Estimates, from a fitted model

Table. ML-estimated energy gap [eV].
NaCd6Se8: 1.75
cadmium mercury selenide Cd₀.₇₅Hg₀.₂₅Se: 0.94
Ga₀.₉Hg₀.₀₆As₀.₉₄Te₀.₁: 1.06
Y2EuS4: 1.89
Eu₄O₃N₂: 1.49
SrIr4In2Ga0.04Ge3.96: 0.23
SrCa0.95Ba0.05Ti2O6 (Pnma): 3.30
Tl₂FeGe₃Te₈: 0.66
Pd₃Ir₂Ge₃O₁₂: 1.84
CsMg0.4W1.6O6: 3.64
Cu2Zn0.42Hg0.58SnS4: 1.06
barium calcium zinc fluoride Ba₀.₇Ca₀.₃ZnF₄: 7.55
Si₀.₇Ge₀.₃O₂: 7.32
ruthenium cobalt phosphide Ru₀.₉Co₀.₁P₄: 0.52
Ho₀.₀₂Tb₀.₉₈H₃O₃: 5.46
sodium lithium zinc oxide NaLiZnO₂: 3.88